Surrogate-model predictions

compound & functional & remark & W_sep [J m⁻²] \\
\hline
I-42m Cu2HgSiTe4(001) on P4/nmm AgLaOS(102) & ML-r2SCAN+rVV10 & - & 0.61 \\
CaO(100)/SrAu2O4(110) & ML-r2SCAN+rVV10 & - & 1.32 \\
ZrIr3(111)/Ag(100) & ML-r2SCAN+rVV10 & - & 2.93 \\
PtGe(001)/SrAl4O7(100) & ML-r2SCAN+rVV10 & this method failed a lab check: work of separation & 0.68 \\
Ta2Si(101)/MoC(10-10) & ML-r2SCAN+rVV10 & - & 4.69 \\
NbB(010)/Te(10-10) & ML-r2SCAN+rVV10 & this method failed a lab check: work of separation & 3.11 \\
P63/mmc Ru(10-10) on I4/mmm Th2N2Te(101) & ML-r2SCAN+rVV10 & this method failed a lab check: work of separation & 1.95 \\
Pt(110)/Mg(10-10) & ML-r2SCAN+rVV10 & - & 4.38 \\
Pbcn Mo2C(101) on P63/mmc Pt2Si3(0001) & ML-r2SCAN+rVV10 & - & 3.66 \\
NiSb(10-11)/ZnCl2(100) & ML-r2SCAN+rVV10 & this method failed a lab check: work of separation & 1.11 \\
Pnnm CuSe2(010) on R-3m SnSb2Te4(0001) & ML-r2SCAN+rVV10 & this method failed a lab check: work of separation & 0.31 \\
I41/a BaMoO4(001) on P4mm BaTiO3(110) & ML-r2SCAN+rVV10 & - & 0.92 \\
Ti(0001)/SnO(001) & ML-r2SCAN+rVV10 & this method failed a lab check: work of separation & 1.47 \\
Cc Cu2SiSe3(010) on I-42m Cu2HgGeS4(110) & ML-r2SCAN+rVV10 & - & 0.85 \\
Li3NbO4(110)/CuInSe2(110) & ML-r2SCAN+rVV10 & - & 0.66 \\
P42/nmc HgI2(001) on Pmn21 Cu2ZnSiS4(010) & ML-r2SCAN+rVV10 & - & 0.25 \\
Ru(0001)/YPtSb(110) & ML-r2SCAN+rVV10 & this method failed a lab check: work of separation & 3.03 \\
W(110)/Ta-terminated Ta2N(10−11) (ε-Fe2N structure) & ML-r2SCAN+rVV10 & this method has passed no lab check, and failed one on pairs that react & 5.07 \\
Ag(100)/Nb3Al2C(100) & ML-r2SCAN+rVV10 & - & 2.44 \\
P-1 HfZrO4(001) [baddeleyite (001)] on Pnma YScO3(110) & ML-r2SCAN+rVV10 & - & 2.53 \\
Fd-3m Bi2Ru2O7(110) on P4/nmm LiOH(001) & ML-r2SCAN+rVV10 & this method failed a lab check: work of separation & 0.57 \\
Cu(100)/K2Se3(010) & ML-r2SCAN+rVV10 & this method failed a lab check: work of separation & 1.91 \\
YRh2(111)/K2O(111) & ML-r2SCAN+rVV10 & this method failed a lab check: work of separation & 1.56 \\
P63/mmc Cd(0001) on 6H SiC(0001)B & ML-r2SCAN+rVV10 & this method failed a lab check: work of separation & 2.15 \\
Pd2Ge(10-10)/Ba2PbO4(001) & ML-r2SCAN+rVV10 & this method failed a lab check: work of separation & 1.27 \\
TiS3(001)/Sr2Ta2O7(010) & ML-r2SCAN+rVV10 & - & 0.3 \\
Ga(100)/Nb3Sn(111) & ML-r2SCAN+rVV10 & - & 3.33 \\
Fm-3m Ni(111) on R-3 Ba2BiSbO6(11-20) & ML-r2SCAN+rVV10 & this method failed a lab check: work of separation & 1.7 \\
Pt3Ge(112)/LaN(100) & ML-r2SCAN+rVV10 & this method failed a lab check: work of separation & 2.37 \\
LaMg(110)/cubic CdS(110) & ML-r2SCAN+rVV10 & this method failed a lab check: work of separation & 1.96 \\
Zr(0001)/SrGa2Te4(010) & ML-r2SCAN+rVV10 & this method failed a lab check: work of separation & 1.44 \\
Pt2Si(101)/Fe2B(101) & ML-r2SCAN+rVV10 & - & 3.09 \\